Estimates, from a fitted model

compound | ML-estimated band gap [electron volts]
Sb0.7Bi0.3AsSe3 [Pnma] = 1.1
Hg0.92Cu0.08S = 1.4
AlCd2SmTe5 = 1.4
ZnH2WO5 = 4.1
CsZrAgS3 = 1.8
SiSbTe2.95S0.05 = 0.62
AgAl0.92In0.08S2 [I-42d] = 3.2
OsIn2 = 0.13
KI0.02Br0.98 = 7.1
Mg3In0.2P1.8 [Ia-3] = 1.8
Al1.96Ga0.04ZnS4 = 3.6
CsPbBr0.71Cl2.29 = 2.8
ZnC2 = 3.6
CsZn0.1Te1.9O6 = 1.5
CoCl3 = 2.3
NaSc(TeO3)2 = 4.2
NdCd3Sb3 = 0.19
NiH20As5NO22 [P-1] = 4.4
CuAs6S10 = 1.6
NaGa3P3 = 1.7
Sb2O2.1S0.9 = 2.6
Sb2Se0.4Te2.6 = 0.32
Gd3Cu3Sb2S3O9 = 1.7
Ca0.05Cd0.95PdF6 = 3.0
La5Cu6.33S6.58Cl0.42O4 = 2.3
Mn2PdO4 = 1.1
BeTe0.99O0.01 = 2.7
CsSnAsS5 = 2.3
KRuO2 = 0.63
ordered RbInTe0.5S1.5 = 2.7
Si0.36Te0.28Pb0.64Se0.72 = 0.8
K2Y2Sb2Se9 = 1.4